ML estimates for possibly hypothetical materials

[ML-HSE] WMoSeS₃ (P-6m2, #187): electronic part of the relative permittivity (ε_el) = 11
[ML-r²SCAN+rVV10] NiAl(110)/corundum-type Ga₂O₃(01−12) interface (remark: this method failed a lab check): W_sep = 1.7 J/m^2
[ML-r²SCAN] HfNi₅Au₆ (P3₁21, #152): enthalpy of formation = -0.1 eV per atom
[ML-HSE] SrZrO₃ (P-1, #2), (001) slab, from the bulk band edges: ionization potential (IP) = 6.1 eV
[ML-r²SCAN+rVV10] amorphous Sb41Ge26Se33 (remark: a learned potential made the glass): Young's modulus = 31 GPa
[ML-DD-RSH-CAM] Ca₃SiO₅ (P6₃mc, #186), point defect Va(O) (remark: further charges may be stable): E(0/1−) - E_VBM = 6.2 eV
[ML-HSE] SrIn2O4 (Pnma), La on Sr's site (remark: further charges may be stable): E(1+/0) - E_VBM = 3.5 eV
[ML-r²SCAN+U] SrBeCo(PO₄)₂ (Pm, #6): shear modulus G = 47 GPa